# Output of a DFT surrogate for possibly hypothetical materials

At the ML-DFT (r2SCAN) level, CaZr14Ag3Au2O40 in P-1 shows an electron band mass of 9 m_0. According to ML-r2SCAN+U, Sc₁₁CrW₁₂O₄₈ in P2/m, #10 has an estimated energy gap of 1.4 eV. According to ML-HSE06 with spin–orbit coupling, Hg0.5Cd0.3125Mg0.1875Se/In0.0625Ga0.9375Sb on InAs(001) (remark: this method failed a lab check) has a hole barrier from Hg₀.₅Cd₀.₃₁₂₅Mg₀.₁₈₇₅Se into In₀.₀₆₂₅Ga₀.₉₃₇₅Sb of -1.2 eV. According to ML-DFT (r2SCAN), LuAgIn2 in Fm-3m has an estimated energy gap of 0.0 eV.